an ML model of a learned potential gives a-La26.4Si8.8Al3.1O61.8 a volumetric mass density of 5.31 g/cm^3.